Surrogate-model predictions

At the ML-predicted r²SCAN+rVV10 level, the Ge(111)/hexagonal GaN(10-10) interface shows an ideal work of separation (W_sep) of 1.66 J/m². According to ML-predicted r²SCAN+rVV10, the MoP(10-10)/Ni2Si(100) interface has an ideal work of separation (W_sep) of 3.43 J/m². At the ML-predicted r²SCAN+rVV10 level, RuAl(110) on N-ended Ta2N(11−21) (ε-Fe2N structure) (remark: this method has passed no lab check, and failed one on pairs that react) shows a separation work of 3.3 J/m². According to ML-predicted r²SCAN+rVV10, the Bi2OS2(001)/Ca4Al6O13(100) interface has an ideal work of separation (W_sep) of 0.6 J/m².